Np₇PaBr₂₄O₈ (#136) / ML-r2SCAN+rVV10 / electron effective mass m* 19.8 m₀
graphite contact to 1L-α-In₂Se₃ (tetrahedral In down) / ML-r2SCAN+rVV10 / unrelaxed work of adhesion 0.27 J/m2
amorphous K76B24 at 2.540 g/cm³ / ML-r2SCAN+rVV10 (remark: a learned potential made the glass) / formation energy E_f -0.06 eV per atom
FeAg13Pd3Pt (P-62m), (21-31) surface / ML-r2SCAN / specific surface energy 1.14 J/m2
Sc₆WO₁₂ (#148) / ML-r2SCAN / bulk modulus 186 GPa
NiSi₂ (111) contact to 1L-SnSe / ML-r2SCAN+rVV10 with HSE06 band edges (remark: this method failed a lab check) / Schottky barrier to the conduction band 0.82 eV
TaSeCCl7 (P21/c), Cl and C on each other's sites, charge: 0 / ML-r2SCAN+rVV10 / formation energy of a pair of neighbouring anti-site defects 3.35 eV
glassy La₀.₇₇Ti₀.₂₃O₀.₄₉₇N₀.₇₄₅ / ML-r2SCAN+rVV10 (remark: a learned potential made the glass) / Young's modulus E 77 GPa
As₂S₅ (arsenic pentasulfide) (#150) / ML-r2SCAN+D4 / enthalpy of formation -0.04 eV per atom
Y₆FeBi₂ (#189) / ML-r2SCAN+rVV10 / ωp 1.63 eV
LaPrF6 (P321) / ML-r2SCAN (remark: 4f levels left out) / predicted band gap Eg 7.20 eV
amorphous Si₀.₈In₀.₂O₁.₉/4H-SiC insulator-semiconductor interface / ML-r2SCAN with hybrid band edges (remark: a learned potential made the glass; this method failed a lab check) / conduction band offset of Si₀.₈In₀.₂O₁.₉ with respect to 4H-SiC 0.77 eV